{"formula": "Tb3ONSe2", "sg": "C2/m", "case": "Vac_O", "xc": "ML-DD-RSH-CAM", "remark": "further charges may be stable; 4f levels left out", "transition level above valence band (+1/0) [eV]": 2.72}
{"formula": "ZnSnAs2", "sg": "I-42d", "case": "Cr on Zn's site", "xc": "ML-r2SCAN with HSE06 band edges", "remark": "further charges may be stable", "transition level above valence band (+1/0) [eV]": 0.27}
{"formula": "SrZr4(PO4)6", "sg": "R-3", "case": "Nb on Zr's site", "xc": "ML-DD-RSH-CAM", "remark": "further charges may be stable", "transition level above valence band (+1/0) [eV]": 5.17}
{"formula": "antiperovskite K3OI", "case": "Ca_K", "xc": "ML-r2SCAN+rVV10 with HSE06 band edges", "remark": "further charges may be stable", "transition level above valence band (+1/0) [eV]": 2.17}
{"formula": "Sn5SrTe6", "sg": "C2/m", "case": "Mo_Sn", "xc": "ML-r2SCAN+rVV10 with HSE06 band edges", "remark": "further charges may be stable", "transition level above valence band (+1/0) [eV]": 0.13}
{"formula": "Sr8Ca8Ti7PdO32", "sg": "P4/mmm", "case": "Sr on Pd's site", "xc": "ML-DD-RSH-CAM", "remark": "further charges may be stable", "transition level above valence band (+1/0) [eV]": 1.18}
{"formula": "scheelite lanthanum niobate", "case": "Fe_Nb", "xc": "ML-DD-RSH-CAM", "remark": "further charges may be stable", "transition level above valence band (+1/0) [eV]": 1.36}
{"formula": "In3AgP2Se2", "sg": "P-4m2", "case": "Sn_In", "xc": "ML-DD-RSH-CAM", "remark": "further charges may be stable", "transition level above valence band (+1/0) [eV]": 1.12}